| Crystal | Symmetry | Case | Functional | Remark | Result |
|---|---|---|---|---|---|
| cesium copper tribromide | C222₁, no. 20 | - | ML-HSE06 | - | predicted band gap 1.6 eV |
| Tl-doped Ir at 650 K | - | - | ML-r2SCAN | - | free energy of segregation to grain boundaries -1.1 eV |
| NaAlGe (0 0 1) | P4/nmm, no. 129 | - | ML-BEEF-vdW, on RPBE's structures | - | adsorption energy of CO by BEEF-vdW -0.1 eV |
| S in an hcp Co matrix (T = 450 K) | - | - | ML-r2SCAN | - | free energy of segregation to grain boundaries -1.0 eV |
| La₁₀.₇Al₁₀Sc₉.₂Zr₈.₄O₆₁.₇ glass | - | - | ML-r2SCAN | a learned potential made the glass | static dielectric constant 20 |
| Co7GeN2 | P4/mmm | - | ML-r2SCAN | - | plasma frequency 2.7 eV |
| LaMoIO₆ (101̄2) | P3̄1c, no. 163 | from the bulk band edges | ML-r²SCAN+U | - | ionization energy 5.7 eV |
| ScAsS | Immm, no. 71 | - | ML-r2SCAN | - | plasma frequency 3.1 eV |
| FeCrO4 | P-1 | - | ML-HSE06 | - | predicted band gap 1.8 eV |
| samarium molybdate | C2, no. 5 | - | ML-r2SCAN | - | bulk modulus 76 GPa |
| TaAl3 on Ga2AsP(110) | - | - | ML-r²SCAN with HSE06 band edges | this method failed a lab check | electron barrier 0.9 eV |
| β-(InₓGa₁₋ₓ)₂O₃ (x = 0.25)/β-(AlₓGa₁₋ₓ)₂O₃ (x = 0.75) heterojunction (substrate: β-Al₀.₂₅In₀.₂₅Ga₁.₅O₃(010)) | - | - | an ML model of a dielectric-dependent hybrid + SOC | this method failed a lab check | electron barrier from the first layer into the second 1.9 eV |
| Sr₃Bi₂Te₂O₄ | R3̄m, no. 166 | - | ML-r²SCAN+rVV10 | - | bulk modulus 52 GPa |
| Sb₆As₄AuS₇ | C2/m, no. 12 | - | ML-r2SCAN | - | bulk modulus 29 GPa |
| Zn₁₃.₉Sn₁₃.₉Si₄.₈W₄O₆₃.₄ glass | - | - | ML-r²SCAN with HSE06's shift | a learned potential made the glass; this method failed a lab check | predicted Tauc gap 3.3 eV |
| Ru3Cd | Pbcn | - | ML-r2SCAN | without LO-TO splitting | top optical phonon 269 cm-1 |